Q: What does ML-r2SCAN meta-GGA give for Co4IrPt intermetallic (No. 216)?
A: The G is 108 GPa.

Q: What does ML-r2SCAN meta-GGA give for Nb2Cu2B (niobium copper boride) (No. 166)?
A: The resistivity ρ at 300 K is 30.2 micro-ohm cm.

Task: estimate the ML-r2SCAN+rVV10 result for GaP (110) deposited on BeO (10-10) (remark: this method failed a lab check).
Answer: work of interfacial separation 0.44 J/m2

Task: estimate the ML-RPBE result for the (100) surface of Pd8Sn7In3 (Cmmm).
Answer: ΔE_H (RPBE) 0.13 eV